Estimated by a model fitted to DFT

ML-estimated HSE06 predicts that a nearest-neighbor Ca_Hf–K_Hf pair in monoclinic HfO2 has a binding energy of the complex (Fermi level at the host's own trapped hole's level, positive means attraction) of 1.47 eV.